Estimated by a model fitted to DFT

Compound & Space group & System & Theory & Result \\
\hline
wurtzite ZnO & P63mc & Sn on Zn's site next to interstitial Co & estimated HSE06 & binding energy (positive if they attract) (Sn_Zn(+1) + Co_i(+1) + e⁻ → Sn_Zn–Co_i(+1)) 0.14 eV \\
tetragonal GeO2 & - & Mg on Ge's site next to Mn on Ge's site & surrogate HSE06 & equilibrium binding energy at the valence band's top 0.56 eV \\
α-SnO & - & substitutional K on the Sn site paired with one Mg atom in place of a host Sn atom at nearest-neighbour distance & ML-estimated HSE06 & complex binding energy for total charge -1 0.26 eV \\
sphalerite-type CdTe & - & carbon in place of one tellurium atom paired with antimony replacing a cadmium atom & surrogate HSE06 & binding energy associated with C_Te(-2) + Sb_Cd(+1) → C_Te–Sb_Cd(-1) 0.93 eV \\
wurtzite GaN & - & Be on Ga's site next to interstitial Ga & estimated HSE06 & binding energy with the Fermi level at the valence band's top 3.78 eV \\
3C-SiC & - & complex of substitutional K on the C sublattice and a Sc atom occupying a Si site & surrogate HSE06 & neutral complex dissociation energy 2.47 eV \\
β-Ga2O3 & - & Mg at a site normally held by Ga paired with Ta at a site normally held by Ga at nearest-neighbour distance & ML-HSE06 & complex binding energy with E_F at the conduction band's bottom 0.17 eV \\
tungstenite (WS2) & P63/mmc & complex of S at an interstitial site and Ti at a site normally held by W at nearest-neighbour separation & ML-estimated HSE06 & defect-pair binding energy for Ti_W(0) + S_i(0) → Ti_W–S_i(0) 0.71 eV \\
orthorhombic Si2N2O & - & Ga on the Si sublattice as a nearest neighbour of P on the Si sublattice & ML-HSE06 & E_B (neutral) 5.61 eV \\
C & Fd-3m & N_C-O_i complex & estimated HSE06 & fixed-charge binding energy (q = -1) 4.77 eV \\
bixbyite In2O3 & Ia-3 & nearest-neighbor pair of interstitial Cu and Mg on the In site & surrogate HSE06 & energy released by the reaction Mg_In(-1) + Cu_i(+2) → Mg_In–Cu_i(+1) 1.36 eV \\
SiGe, ordered as zinc blende (the real alloy is random) & - & nearest-neighbor pair of substitutional B on the Si sublattice and an As_Ge substitution & estimated HSE06 & neutral-state association energy 1.46 eV \\
2H-MoS2 & P63/mmc & C occupying one Mo site in the first coordination shell of substitutional Ca on the Mo site & estimated HSE06 & binding energy with pair and constituents neutral 1.65 eV \\
HfO2 & Pca21 & S in place of one O atom paired with Ti substituting for Hf & ML-estimated HSE06 & binding energy (positive if they attract) (S_O(+4) + Ti_Hf(0) → S_O–Ti_Hf(+4)) 1.52 eV \\
zinc-blende GaAs & - & hafnium substituting for gallium next to zinc replacing a gallium atom & ML-estimated HSE06 & neutral-state association energy 1.67 eV \\
HfZrO4 & Pc & In_Hf substitutional defect directly beside a single N atom replacing O, an ordered alloy & ML-estimated HSE06 & pair binding energy (In_Hf(-1) + N_O(+5) → In_Hf–N_O(+4)) 1.54 eV \\
wurtzite BeO & - & nearest-neighbor pair of fluorine substituting for oxygen and barium at a beryllium site & surrogate HSE06 & neutral-state association energy 1.96 eV \\
wurtzite AlN & - & nearest-neighbour configuration of the N vacancy and interstitial Ni & surrogate HSE06 & charge-conserving binding energy for v_N(-1) + Ni_i(0) → v_N–Ni_i(-1) 2.05 eV \\
crystalline InGaZnO4, with Ga and Zn ordered in rows & - & B occupying one In site next to one Li atom in an interstitial position & ML-estimated HSE06 & Fermi-level-dependent binding energy at mid-gap 0.59 eV \\
rock-salt MgO & - & La at a site normally held by Mg next to substitutional Ga on the Mg site & surrogate HSE06 & energy gain upon Ga_Mg(-1) + La_Mg(+1) → Ga_Mg–La_Mg(0) 0.73 eV \\
zinc-blende InP & - & Ga on P's site next to interstitial H & ML-predicted HSE06 & E_B (neutral) 1.63 eV \\
silicon & - & Se on Si's site next to interstitial Mn & surrogate HSE06 & charge-neutral pair binding energy 1.05 eV \\
zinc-blende ZnS & - & single F atom replacing S and Mn at a site normally held by Zn side by side & ML-estimated HSE06 & binding energy (positive if they attract) (F_S(+1) + Mn_Zn(+1) → F_S–Mn_Zn(+2)) -0.17 eV \\
ceria (CeO2) & Fm-3m & Ti occupying one Ce site next to a single K interstitial & ML-HSE06 & binding energy (positive if they attract) (between neutral defects) 1.1 eV \\
anatase TiO2 & - & substitutional Sr on the Ti site with the Fe-on-Ti substitution as its nearest neighbour & estimated HSE06 & binding energy (Fermi level at mid-gap) -0.1 eV \\
rutile SnO2 & P42/mnm & Ga on Sn's site next to interstitial Cr & ML-predicted HSE06 & binding energy with the Fermi level at mid-gap 1.98 eV \\
α-Al2O3 & R-3c & first-neighbour pair formed by the C_i defect and an interstitial H atom & ML-estimated HSE06 & binding energy for all-neutral constituents 3.13 eV \\
zinc-blende BAs & - & As_i-Ni_i pair & ML-predicted HSE06 & defect-pair binding energy for As_i(-1) + Ni_i(0) → As_i–Ni_i(-1) 0.66 eV \\
zircon-type HfSiO4 & - & 1NN complex of Se on the O sublattice with substitutional Na on the Hf site & ML-HSE06 & neutral binding energy 4.21 eV \\
A-La₂O₃ & - & vanadium interstitial adjacent to P replacing La & surrogate DFT-HSE06 & E_bind (positive means attraction) for (P_La–vanadiumᵢ)³⁻ from P_La³⁻ + vanadiumᵢ⁰ 2.26 eV \\
α-quartz SiO2 & P3221 & Nb_Si-F_i pair & ML-HSE06 & reaction energy gain for Nb_Si(+1) + F_i(-1) → Nb_Si–F_i(0) 2.06 eV \\
bixbyite Y2O3 & - & Si on Y's site next to interstitial Co & ML-HSE06 & binding energy (positive if they attract) (Si_Y(-2) + Co_i(-1) → Si_Y–Co_i(-3)) 1.49 eV \\